Estimates, from a fitted model

# ML-estimated bandgap [electron volts]; ML-estimated melting point [kelvin]; ML-estimated Vickers hardness [GPa]
Ba2NbSbO6: 2.83 1610 5.2
KAl(TeS3)2: 2.18 755 1.4
SiGeBe2As4: 1.46 1520 9
ZnB0.56Ga1.44O4: 4.41 1703 11
Te0.8Bi2S0.2O6: 2.78 1211 3.8
RbCaAgO3F: 2.17 1121 3.0
rhombohedral CoMnO2 (space group R-3m, no. 166): 2.87 1896 5.8
K0.9Na0.1SrCO3F: 6.40 1348 2.6